Estimated by a model fitted to DFT

surrogate r2SCAN+rVV10 run on Fm-3m Pt(111) on Pm-3m Ti3AlC(111) finished: work of separation = 6.02 J/m²
surrogate r2SCAN+rVV10 run on orthorhombic NiGe(001)/tetragonal Ti2N(110) interface finished: work of separation = 4.12 J/m²
surrogate r2SCAN+rVV10 run on orthorhombic PtSi(100)/α-Ga(001) interface finished: work of separation = 2.08 J/m²
surrogate r2SCAN+rVV10 run on Ag(111) on Re-ended ReB2(0001) (rhenium diboride structure) (remark: this method has passed no lab check, and failed one on pairs that react) finished: work of separation = 2.98 J/m²
surrogate r2SCAN+rVV10 run on cubic LaS(100)/cubic CsAu(100) interface (remark: this method failed a lab check: work of separation) finished: work of separation = 0.65 J/m²
surrogate r2SCAN+rVV10 run on orthorhombic ZrSi(010)/cubic Cu3Au(111) interface finished: work of separation = 2.83 J/m²
surrogate r2SCAN+rVV10 run on tetragonal Ba3SiO5(112)/cubic InAs(110) interface finished: work of separation = 0.49 J/m²
surrogate r2SCAN+rVV10 run on ζ-Fe2N-type W2C(111)/orthorhombic AlGaN2(010) [wurtzite (10-10)] interface (remark: this method failed a lab check: work of separation) finished: work of separation = 2.96 J/m²
surrogate r2SCAN+rVV10 run on MAX-phase Ti2GaN(0001)/face-centered cubic Ac(111) interface finished: work of separation = 2.6 J/m²
surrogate r2SCAN+rVV10 run on P63/mmc Co(0001) on Fdd2 Ag2O3(010) (remark: this method failed a lab check: work of separation) finished: work of separation = 5.56 J/m²
surrogate r2SCAN+rVV10 run on cubic ZnGa2O4(110)/rhombohedral NaHoS2(10-14) interface finished: work of separation = 1.03 J/m²
surrogate r2SCAN+rVV10 run on TiSi2(010) (Fddd)/face-centered cubic Al(111) interface finished: work of separation = 2.55 J/m²
surrogate r2SCAN+rVV10 run on tetragonal WSi2(001)/tetragonal ZnF2(100) interface (remark: this method failed a lab check: work of separation) finished: work of separation = 1.73 J/m²
surrogate r2SCAN+rVV10 run on tetragonal AlInP2(100) [zincblende (110)]/cubic GeTe(100) interface finished: work of separation = 0.66 J/m²
surrogate r2SCAN+rVV10 run on Cmc21 Bi2SiO5(100) on P4mm BaTiO3(210) finished: work of separation = 1.8 J/m²
surrogate r2SCAN+rVV10 run on YB-terminated YB2(11−21) (aluminium diboride structure) with a Pd(001) overlayer (remark: this method has passed no lab check, and failed one on pairs that react) finished: work of separation = 4.01 J/m²
surrogate r2SCAN+rVV10 run on tetragonal Mn2Au(001)/orthorhombic SrZnO2(101) interface (remark: this method failed a lab check: work of separation) finished: work of separation = 2.14 J/m²
surrogate r2SCAN+rVV10 run on orthorhombic BaZnOS(010)/orthorhombic Sr3Sn2O7(100) interface finished: work of separation = 0.45 J/m²
surrogate r2SCAN+rVV10 run on Nb2O5(100) (B-type pentoxide structure) with an Ir(001) overlayer (remark: this method failed a lab check: a work of adhesion's change between two substrates) finished: work of separation = 1.54 J/m²
surrogate r2SCAN+rVV10 run on SrF2(110) (fluorite structure) with a CuAu(101) overlayer (remark: this method failed a lab check: a work of adhesion's change between two substrates) finished: work of separation = 0.46 J/m²
surrogate r2SCAN+rVV10 run on hexagonal TiSe(10-10)/full-Heusler Co2MnAl(111) interface finished: work of separation = 2.72 J/m²
surrogate r2SCAN+rVV10 run on cubic Ir(100)/orthorhombic Sb2S3(100) interface (remark: this method failed a lab check: work of separation) finished: work of separation = 2.44 J/m²
surrogate r2SCAN+rVV10 run on cubic ZrB12(110)/tetragonal NbP(103) interface finished: work of separation = 2.7 J/m²
surrogate r2SCAN+rVV10 run on tetragonal Zr5Te4(110)/tetragonal Si3Ge(110) [diamond structure (100)] interface (remark: this method failed a lab check: work of separation) finished: work of separation = 1.29 J/m²
surrogate r2SCAN+rVV10 run on Mo-terminated Mo3Si(110) (A15 structure) with a Li(110) overlayer (remark: this method has passed no lab check, and failed one on pairs that react) finished: work of separation = 2.39 J/m²
surrogate r2SCAN+rVV10 run on Fm-3m Ir2P(110) on Pm-3n Mo3Si(110) finished: work of separation = 5.09 J/m²
surrogate r2SCAN+rVV10 run on hexagonal ScB2(11-20)/rhombohedral KErTe2(10-11) interface (remark: this method failed a lab check: work of separation) finished: work of separation = 1.11 J/m²
surrogate r2SCAN+rVV10 run on monoclinic TaSe3(10-2)/hexagonal Pt2Ge(10-10) interface finished: work of separation = 1.26 J/m²
surrogate r2SCAN+rVV10 run on trigonal V6C5(0001)/hexagonal Ti2AlC(0001) interface finished: work of separation = 6.03 J/m²
surrogate r2SCAN+rVV10 run on cubic SrPd2(111)/monoclinic MoO2(10-1) interface finished: work of separation = 1.9 J/m²
surrogate r2SCAN+rVV10 run on face-centered cubic Th(100)/cubic Nb3Sn(100) interface finished: work of separation = 2.94 J/m²
surrogate r2SCAN+rVV10 run on cubic TiW(110) [bcc (110)]/stannite-type Cu2CdGeTe4(001) interface (remark: this method failed a lab check: work of separation) finished: work of separation = 2.66 J/m²